Task: estimate the ML-r2SCAN meta-GGA result for Co₂HfIrSc₂ (space group No. 166).
Answer: shear elastic modulus 75 GPa

Q: What does ML-r2SCAN meta-GGA give for GdYCdIn4S10 (space group Cc)?
A: The shear elastic modulus is 23.9 GPa.

Q: What does ML-r2SCAN meta-GGA give for Ba₂GaGe₂ (space group No. 12)?
A: The shear elastic modulus is 22.1 GPa.

Task: estimate the ML-r2SCAN meta-GGA result for HfNbPd₆ (space group No. 123).
Answer: shear elastic modulus 85 GPa